# Neural-network predictions for known or invented materials (not simulated directly)

We ran ML-r²SCAN on crystalline CdW on an a-HfSiO4 substrate (remark: a learned potential made the glass) and found that its unrelaxed work of adhesion is 1.10 J/m2. We ran ML-r2SCAN+rVV10 on amorphous C70H30 at 2.521 g/cm³ (remark: a learned potential made the glass) and found that its modulus of elasticity in tension is 403 GPa. We ran ML-r2SCAN, from the Fermi surface on Al8 Fe1 Hf2 (P4/mmm) and found that its average plasma frequency is 4.13 eV. We ran ML-r²SCAN on O8 Sn2 Sr2 Ti1 (I222) and found that its total (electronic + ionic) dielectric constant is 15.2. We ran ML-r2SCAN, quasi-harmonic to first order on BeSiN2 (Pna21) and found that its r2SCAN-calculated average linear thermal expansivity at T = 300 K is 3.4 ppm/K. When Ba3Gd(BO3)3 (R-3) is calculated with ML-PBE0, the formation energy per atom is -3.04 eV atom⁻¹. When Ta2NiRh (P4mm) is calculated with ML-r²SCAN, the predicted band gap is 0.00 eV. When Ba1 Ga8 Ni5 Y1 (I4/mmm) is calculated with ML-r²SCAN, the formation energy per atom is -0.45 eV atom⁻¹. When Rh2MnIn (I4/mmm) is calculated with ML-r²SCAN, the ω_p is 3.40 eV. When Co1 Mn1 O6 Pt1 (P-31c) is calculated with ML-r2SCAN+U, the ω_p is 1.40 eV. We ran ML-r2SCAN+rVV10 on tantalum germanium oxide glass (Ta0.63Ge0.37O2.315) (remark: a learned potential made the glass) and found that its gravimetric density is 6.23 g cm⁻³. When the Ni5 V7(061) surface (Cmmm) is calculated with ML-r²SCAN, the work function is 4.54 eV. When Nb1 Os1 Ti2 (Fm-3m) is calculated with ML-r²SCAN, the bulk modulus is 194 GPa. When single-layer palladium diselenide on a cobalt(0001) electrode is calculated with ML-r2SCAN+rVV10 with HSE06 band edges (remark: this method failed a lab check), the n-type barrier height is 1.05 eV. We ran ML-r2SCAN+rVV10 on Hf1 Se2 Te1 (Pnma) and found that its predicted band gap is 0.28 eV. When an oxygen-for-arsenic substitution (O_As) in ordered GaAs0.875P0.125 (F-43m) (growth conditions giving the lowest defect formation energy) is calculated with ML-r2SCAN with HSE06 band edges (remark: further charges may be stable), the formation energy ΔE_f with the Fermi level at the center of the bandgap is 2.41 eV.